Values estimated by a neural network:

When Ni13VO16 (C222) (at 300 K) is calculated with ML-r²SCAN+U, the isotopically pure lattice thermal conductivity is 15.9 W/(m K).
When ScAsO3 (R3m) (at 300 K) is calculated with ML-r²SCAN, the isotopically pure lattice thermal conductivity is 12.3 W/(m K).
We ran ML-r²SCAN+U on KCo(SiO3)2 (R-3) (at 300 K) and found that its isotopically pure lattice thermal conductivity is 17.6 W/(m K).
When triclinic Hf<sub>14</sub>ZrVO<sub>32</sub> (P1, triclinic) (at 300 K) is calculated with ML-r²SCAN, the isotopically pure lattice thermal conductivity is 5.8 W/(m K).
We ran ML-r²SCAN on triclinic VGa<sub>3</sub>Sn<sub>7</sub>Bi<sub>3</sub>O<sub>25</sub> (P1, triclinic) (temperature: 300) and found that its mean lattice thermal conductivity with one isotope of each element at 300 K by the Boltzmann equation in r2SCAN is 3.4 W/(m K).
We ran ML-r²SCAN on triclinic K<sub>6</sub>Na<sub>9</sub>V<sub>5</sub>O<sub>20</sub> (P-1, triclinic) and found that its mean lattice thermal conductivity with one isotope of each element at 300 K by the Boltzmann equation in r2SCAN is 0.90 W/(m K).
We ran ML-r²SCAN on MgCoIO6 (P312) (at 300 K) and found that its isotopically pure lattice thermal conductivity is 16.3 W/(m K).
We ran ML-r²SCAN+rVV10 on Ga4GeSiAs4 (Imm2) (temperature: 300) and found that its mean lattice thermal conductivity with one isotope of each element at 300 K by the Boltzmann equation in r2SCAN is 37 W/(m K).
We ran ML-r²SCAN on rhombohedral Y<sub>3</sub>AgSiSe<sub>7</sub> (R3, rhombohedral) and found that its mean lattice thermal conductivity with one isotope of each element at 300 K by the Boltzmann equation in r2SCAN is 0.78 W/(m K).
When rhombohedral Ra<sub>2</sub>CaB<sub>6</sub>O<sub>12</sub> (R-3c, rhombohedral) (at 300 K) is calculated with ML-r²SCAN, the isotopically pure lattice thermal conductivity is 1.43 W/(m K).
We ran ML-r²SCAN on triclinic Rb<sub>3</sub>Fe<sub>2</sub>Te<sub>3</sub>Se (P-1, triclinic) (at 300 K) and found that its isotopically pure lattice thermal conductivity is 0.56 W/(m K).
When rhombohedral AuGeNbO<sub>5</sub> (R-3m, rhombohedral) (temperature: 300) is calculated with ML-r²SCAN, the mean lattice thermal conductivity with one isotope of each element at 300 K by the Boltzmann equation in r2SCAN is 4.2 W/(m K).